1. BaMg$_{2}$P$_{2}$ (10$\bar{1}$1) on top of BaO (100): ML-r2SCAN+rVV10 with HSE06 band edges valence band offset of BaMg$_{2}$P$_{2}$ with respect to BaO 1.72 eV
2. Li$_{2}$S (111) on top of BiI$_{3}$ (0001): ML-r2SCAN+rVV10 with HSE06 band edges valence band offset of Li$_{2}$S with respect to BiI$_{3}$ 1.39 eV
3. TeO$_{2}$ (110) on top of SrGd$_{2}$O$_{4}$ (100), coincidence cell 2: ML-r2SCAN+rVV10 with HSE06 band edges (remark: 4f levels left out) valence band offset of TeO$_{2}$ with respect to SrGd$_{2}$O$_{4}$ -0.14 eV
4. PbTe (100) on top of K$_{2}$Pt (110), coincidence cell 2: ML-r2SCAN+rVV10 with HSE06 band edges valence band offset of PbTe with respect to K$_{2}$Pt 0.61 eV
5. P3121 BeF2(10-10) on I4/mmm Ca4P2O(001): ML-r2SCAN+rVV10 with HSE06 band edges valence band offset of BeF$_{2}$ with respect to Ca$_{4}$P$_{2}$O -6.68 eV
6. MgTi$_{2}$O$_{5}$ (110) on top of Zn$_{2}$SnO$_{4}$ (101) [spinel (111)]: ML-r2SCAN+rVV10 with HSE06 band edges valence band offset of MgTi$_{2}$O$_{5}$ with respect to Zn$_{2}$SnO$_{4}$ -1.02 eV
7. tetragonal PbTiO$_{3}$ (210) on top of LaSb$_{5}$O$_{12}$ (10$\bar{1}$4): ML-r2SCAN+rVV10 with HSE06 band edges valence band offset of PbTiO$_{3}$ with respect to LaSb$_{5}$O$_{12}$ 1.56 eV
8. SnS$_{2}$ (0001) on top of trigonal La$_{2}$O$_{3}$ (0001): ML-r2SCAN+rVV10 with HSE06 band edges valence band offset of SnS$_{2}$ with respect to La$_{2}$O$_{3}$ -0.95 eV
9. NaLuS$_{2}$ (10$\bar{1}$4) on top of BP (110): ML-r2SCAN+rVV10 with HSE06 band edges valence band offset of NaLuS$_{2}$ with respect to BP -0.92 eV
10. cubic CuI (110) on top of hexagonal CdS (10$\bar{1}$0): ML-r2SCAN+rVV10 with HSE06 band edges valence band offset of CuI with respect to CdS 1.16 eV
11. MgB$_{9}$N (0001) on top of ThO$_{2}$ (111): ML-r2SCAN+rVV10 with HSE06 band edges valence band offset of MgB$_{9}$N with respect to ThO$_{2}$ 2.66 eV
12. YAlO$_{3}$ (001) on top of ilmenite-type CaSnO$_{3}$ (10$\bar{1}$4): ML-r2SCAN+rVV10 with HSE06 band edges valence band offset of YAlO$_{3}$ with respect to CaSnO$_{3}$ 0.34 eV
13. Gd$_{2}$O$_{3}$ (110) on top of MgTiO$_{3}$ (01$\bar{1}$2): ML-r2SCAN+rVV10 with HSE06 band edges (remark: 4f levels left out) valence band offset of Gd$_{2}$O$_{3}$ with respect to MgTiO$_{3}$ 0.36 eV
14. CeO$_{2}$ (111) on top of AgScO$_{2}$ (01$\bar{1}$2): ML-r2SCAN+rVV10 with HSE06 band edges valence band offset of CeO$_{2}$ with respect to AgScO$_{2}$ -1.29 eV
15. ZrSe$_{3}$ (001) on top of rhombohedral InSe (0001): ML-r2SCAN+rVV10 with HSE06 band edges valence band offset of ZrSe$_{3}$ with respect to InSe -0.11 eV
16. RbLuS$_{2}$ (0001) on top of PdS (001): ML-r2SCAN+rVV10 with HSE06 band edges valence band offset of RbLuS$_{2}$ with respect to PdS 0.49 eV
17. rhombohedral Al$_{2}$O$_{3}$ (11$\bar{2}$3) on top of Bi$_{4}$Ge$_{3}$O$_{12}$ (110): ML-r2SCAN+rVV10 with HSE06 band edges valence band offset of Al$_{2}$O$_{3}$ with respect to Bi$_{4}$Ge$_{3}$O$_{12}$ -0.38 eV
18. KMgF$_{3}$ (110) on top of CuSbS$_{2}$ (001): ML-r2SCAN+rVV10 with HSE06 band edges valence band offset of KMgF$_{3}$ with respect to CuSbS$_{2}$ -5.08 eV
19. Fm-3m LaN(100) on P63/mmc MoTe2(0001): ML-r2SCAN+rVV10 with HSE06 band edges valence band offset of LaN with respect to MoTe$_{2}$ 0.62 eV
20. Pbcn BiVO4(010) on Amm2 KNbO3(010): ML-r2SCAN+rVV10 with HSE06 band edges valence band offset of BiVO$_{4}$ with respect to KNbO$_{3}$ -0.01 eV
21. cubic ZrO$_{2}$ (111) on top of MgSiN$_{2}$ (010): ML-r2SCAN+rVV10 with HSE06 band edges valence band offset of ZrO$_{2}$ with respect to MgSiN$_{2}$ -1.06 eV
22. InGaSb$_{2}$ (100) [zincblende (110)] on top of BeF$_{2}$ (10$\bar{1}$0): ML-r2SCAN+rVV10 with HSE06 band edges valence band offset of InGaSb$_{2}$ with respect to BeF$_{2}$ 6.80 eV
23. MgBr$_{2}$ (0001) on top of SrGeTeO$_{6}$ (0001): ML-r2SCAN+rVV10 with HSE06 band edges valence band offset of MgBr$_{2}$ with respect to SrGeTeO$_{6}$ -2.19 eV
24. As$_{2}$Se$_{3}$ (010) on top of Si (100), coincidence cell 4: ML-r2SCAN+rVV10 with HSE06 band edges valence band offset of As$_{2}$Se$_{3}$ with respect to Si -0.31 eV